amorphous germanium-silicon-arsenic-selenium (12 at.% Ge, 8 at.% Si, 25 at.% As and 55 at.% Se)
functional: ML-r²SCAN
remark: a learned potential made the glass
static dielectric constant: 9.2

amorphous Si92Al8 oxynitride with 73% N
functional: ML-r²SCAN
remark: a learned potential made the glass
static dielectric constant: 7.7